crystal  symmetry  method  result
AgFe(SO4)F  P-1  ML-HSE06 hybrid DFT  optical permittivity ε_opt 2.85
BaIn2Te4  P4/nbm  ML-r2SCAN and r2SCAN+rVV10  optical permittivity ε_opt 7.46
AlSnVO6  P312  ML-r2SCAN meta-GGA  optical permittivity ε_opt 5.85
K5VS4F2  P-1  ML-HSE06 hybrid DFT  optical permittivity ε_opt 3.14
NaPrGeTeS2  C2/m  ML-HSE06, on the structure from r2SCAN+rVV10  electronic contribution to the relative permittivity at the HSE06 level 7.24
cobalt orthovanadate  Cmce  ML-HSE06 hybrid DFT  optical permittivity ε_opt 4.69
SMoO6  P4  ML-r2SCAN+U  optical permittivity ε_opt 4.69
CsScHf7O16  P1  ML-r2SCAN meta-GGA  r2SCAN electronic dielectric constant 3.92